| compound | symmetry | theory | width of hyperbolic range [eV] |
|---|---|---|---|
| Ca5 Ge5 Si2 | C2/m | ML-r2SCAN | 0.000 |